C12H16N2O4 in P-1 was studied in ML-r²SCAN with spin–orbit coupling, where its conduction-band spin-splitting constant α equals 0.0000 eV Å.
F8 Pt1 Sn2 in C2/m was studied in ML-r²SCAN with spin–orbit coupling, where its conduction-band spin-splitting constant α equals 0.0000 eV Å.
S1 Se2 Te3 W3 in P1̄ was studied in ML-r²SCAN with spin–orbit coupling, where its conduction-band spin-splitting constant α equals 0.1883 eV Å.
K2 Li6 Na4 O12 Pb3 in C2/m was studied in ML-r²SCAN with spin–orbit coupling, where its conduction-band spin-splitting constant α equals 0.0000 eV Å.
Ag2In2Se3Te in P-1 was studied in ML-r²SCAN with spin–orbit coupling, where its conduction-band spin-splitting constant α equals 0.2669 eV Å.
Within ML-r²SCAN with spin–orbit coupling, Cl9 Rb3 Sb2 in P3̄m1 is found to have a conduction-band spin-splitting constant α of 0.0000 eV Å.
Within ML-r²SCAN with spin–orbit coupling, C12H15Cl2NO4 in P-1 is found to have a conduction-band spin-splitting constant α of 0.0000 eV Å.
Within ML-r²SCAN with spin–orbit coupling, Bi3 O6 Y1 in R3̄ is found to have a conduction-band spin-splitting constant α of 0.0000 eV Å.
Br3 H3 N1 Sc1 in P1̄ was studied in ML-r²SCAN with spin–orbit coupling, where its conduction-band spin-splitting constant α equals 0.0000 eV Å.
Within ML-r²SCAN with spin–orbit coupling, AlSiSe in R-3m is found to have a conduction-band spin-splitting constant α of 0.0000 eV Å.
C₄H₁₁NO₂ in P2₁/c was studied in ML-r²SCAN with spin–orbit coupling, where its conduction-band spin-splitting constant α equals 0.0000 eV Å.
Within ML-r²SCAN with spin–orbit coupling, Cs2SnAs2S6 in P-3 is found to have a conduction-band spin-splitting constant α of 0.0000 eV Å.